According to ML-r2SCAN, IrTi2S4 [C2/m] has a log moment slope with log volume of 7.18.
At the ML-r2SCAN level, Mg2Zr2Co3 [R-3m, rhombohedral] shows a log moment slope with log volume of 2.43.
At the ML-r2SCAN+rVV10 level, Ca2Ni3CuP4 [P-4m2] shows a log moment slope with log volume of 2.56.
At the ML-r2SCAN+U level, Zr4Ti3MnO16 [P-1, triclinic] shows a log moment slope with log volume of 0.44.
At the ML-r2SCAN+U level, Ho2Ce2O7 [Pmn21, orthorhombic] (remark: 4f moments left out) shows a log moment slope with log volume of 0.31.
At the ML-r2SCAN+rVV10 level, V4MnTe10 [R3m] shows a log moment slope with log volume of 0.45.
At the ML-r2SCAN+U level, ZnB2VO6 [C2/c] shows a log moment slope with log volume of 0.37.
At the ML-r2SCAN level, LaCo50Ni10Ir [R-3m, rhombohedral] shows a log moment slope with log volume of 0.55.
At the ML-r2SCAN level, Ti5MnCu6 [Cmmm, orthorhombic] shows a log moment slope with log volume of 0.81.
At the ML-r2SCAN+U level, RaVFe2PO9 [C2/c, monoclinic] shows a log moment slope with log volume of 0.05.
At the ML-r2SCAN+rVV10 level, Ta2Nb2GaCo4Se2S2 [F-43m, cubic] shows a log moment slope with log volume of 2.15.
According to ML-r2SCAN, LuFe10Si2 [Immm, orthorhombic] has a log moment slope with log volume of 0.81.
At the ML-r2SCAN level, Y4CoAl [F-43m] shows a log moment slope with log volume of 6.74.
At the ML-r2SCAN level, GaMnRu2 [P42/m, tetragonal] shows a log moment slope with log volume of 1.07.
According to ML-r2SCAN, ScFe2In9 [P6/mmm, hexagonal] has a log moment slope with log volume of 1.50.
At the ML-r2SCAN level, Mn2TiGa [Fm-3m, cubic] shows a log moment slope with log volume of 1.18.
According to ML-r2SCAN, La2CrSnSi2C [Cm, monoclinic] has a log moment slope with log volume of 1.58.
At the ML-r2SCAN+U level, Pb2CeFeO6 [R3, rhombohedral] shows a log moment slope with log volume of 0.05.
According to ML-r2SCAN+U, NiCoAlO4 [P4bm, tetragonal] has a log moment slope with log volume of 0.31.
At the ML-r2SCAN+U level, Mg6FeLaO8 [Cmmm, orthorhombic] shows a log moment slope with log volume of 0.12.
At the ML-r2SCAN+U level, Ba9V3Bi6As3O31 [P-3m1, trigonal] shows a log moment slope with log volume of 0.24.
At the ML-r2SCAN level, TiAl2GaNi8 [P-6m2] shows a log moment slope with log volume of 3.98.
According to ML-r2SCAN, Co3SnS4 [Cm] has a log moment slope with log volume of 0.51.
According to ML-r2SCAN, MnPd8Au2 [C222, orthorhombic] has a log moment slope with log volume of 0.27.
According to ML-r2SCAN+U, Co4PSeO10 [P1, triclinic] has a log moment slope with log volume of 0.11.
According to ML-r2SCAN, Sc6Ta9V14Ga12Au2 [Fmmm, orthorhombic] has a log moment slope with log volume of 3.78.
At the ML-r2SCAN level, La2MnC2 [I4/mmm, tetragonal] shows a log moment slope with log volume of 1.51.
According to ML-r2SCAN, Ti6Co7Pt16 [I4/mmm, tetragonal] has a log moment slope with log volume of 0.87.
At the ML-r2SCAN+U level, ZnV6S15 [Cm, monoclinic] shows a log moment slope with log volume of 0.54.
According to ML-r2SCAN, Nb2CoSb [P21/m, monoclinic] has a log moment slope with log volume of 2.75.
At the ML-r2SCAN level, Ti3VW2 [P4/mmm, tetragonal] shows a log moment slope with log volume of 2.09.
According to ML-r2SCAN, Al2Co2SiIr [I41/amd, tetragonal] has a log moment slope with log volume of 1.90.